This document contains no calculations or measurements, only machine-learned estimates of what each named method would give. Some random noise has been added.

The predicted segregation energy per dopant atom for the Ru_i defect at an interface site in the Ru (hcp)/Si(111) stack (remark: an idealized interface), using ML-estimated r2SCAN, is -2.42 eV.
Entry for Ru(0001)/V-ended VB2(0001) (aluminium diboride structure) with Cr at a coverage of 1/4 ML between film and substrate (remark: this method has passed no lab check, and failed one on pairs that react): ML-estimated r2SCAN+rVV10 relaxed work of adhesion = 4.8 J/m2.
Within the ML-estimated HSE06 approximation, the defect binding energy (pair and separate parts all uncharged, positive means bound) for the 1NN complex of Ca on the Ga sublattice with interstitial Cu in β-Ga2O3 takes the value 3.93 eV.
The ML-estimated r2SCAN relaxed work of separation (cost per unit area of detaching the film, with the impurity on the more favourable face) for Ag(001) in contact with C40-type TaSi2(11-21) across an interface containing O at a coverage of 1/4 ML (remark: not checked against measurements) is 1.09 J/m2.
Method: ML-estimated HSE06; property: defect-pair binding energy; structure: interstitial B next to one Si atom in place of a host Mo atom in bulk 2H-MoS2 (remark: all defects neutral); value: 3.7 eV.
We report the ML-estimated HSE06 complex binding energy (sum of the two neutral formation energies minus that of the neutral pair) for zinc-blende InP with one Cl atom in an interstitial position sitting right next to Se substituting for P as 1.26 eV.
For a system consisting of a single Al atom replacing Ge adjacent to a vacancy on the Ge sublattice in SiGe (F-43m) (remark: all defects neutral), the ML-estimated HSE06 defect-defect binding energy is 1.1 eV.
The table lists the ML-estimated HSE06 defect binding energy (pair and separate parts all uncharged, positive means bound) for the first-neighbour pair formed by the Zn_i defect and Pt substituting for Ti in TiO2 (P42/mnm) as 2.3 eV.
The pair dissociation energy (energy needed to split the neutral pair into isolated neutral defects) obtained with ML-estimated HSE06 for W on the Ge sublattice and the Ba-on-Ge substitution on neighbouring sites in Ge is 2.1 eV.
ML-estimated r2SCAN predicts the segregation energy for one Sb atom in place of a host Ge atom sitting between the Mg film and the Ge(001) surface (remark: an idealized interface) to be about -0.85 eV.
Checked the ML-estimated r2SCAN interfacial work of separation for a layer of Cr(110) on a substrate of TiSi-ended Mn5Si3-type Ti5Si3(10-11) with 0.85 ML of N sandwiched between them (remark: not checked against measurements) and got about 3.1 J/m2.
For reference, the ML-estimated r2SCAN+rVV10 relaxed film-substrate work of separation for a layer of Cd(0001) on a substrate of polar orthorhombic hafnia-type HfO2(110) with Si at a dose of 6.2e14 cm^-2 sandwiched between them (remark: this method failed a lab check: a work of adhesion's change between two substrates) is about 0.9 J/m².
ML-estimated HSE06 defect-pair binding energy (all species neutral, positive for attraction) for monolayer MoS2 containing Co occupying one Mo site and the Se-on-S substitution as nearest neighbours: 0.39 eV.
Density functional theory with ML-estimated r2SCAN puts the energy of segregation (dopant at the optimal interface site minus dopant in the semiconductor) for interstitial Al at the interface that Si(110) forms with IrGa (remark: an idealized interface) at -3.3 eV.
Using ML-estimated HSE06, we find that the binding energy (neutral pair relative to its separate neutral parts, positive if bound) for a pair of adjacent defects in GaAs comprising substitutional Nb on the Ga site and the Au interstitial is 0.9 eV.
